Estimated by a model fitted to DFT

Ag3Sn(021) [Pmmn]/RuAl(110) [Pm-3m] interface | ML-estimated r2SCAN+rVV10 | interfacial work of separation: 2.69 J/m2
Cmcm Nb2B3(010) on Cmcm TaB(111) | ML-estimated r2SCAN+rVV10 | interfacial work of separation: 4.43 J/m2
Zr3O(10-11) [R-3c]/NiGe(011) [Pnma] interface | ML-estimated r2SCAN+rVV10 | interfacial work of separation: 3.38 J/m2
LiPb(10-11) [R-3m]/LuIr2(100) [Fd-3m] interface | ML-estimated r2SCAN+rVV10 | interfacial work of separation: 2.52 J/m2
Ta(110) [Im-3m]/NbAu2(10-11) [P6/mmm] interface | ML-estimated r2SCAN+rVV10 | interfacial work of separation: 4.73 J/m2
CuGaS2(101) [I-42d]/CaSnO3(010) [Pnma] interface | ML-estimated r2SCAN+rVV10 | interfacial work of separation: 0.81 J/m2
As2Te3(100) [C2/m]/InSe(0001) [R3m] interface | ML-estimated r2SCAN+rVV10 | interfacial work of separation: 0.17 J/m2
Mo3B2(100) [P4/mbm]/Ge3N4(10-10) [P31c] interface | ML-estimated r2SCAN+rVV10 (remark: this method failed a lab check: work of separation) | interfacial work of separation: 3.48 J/m2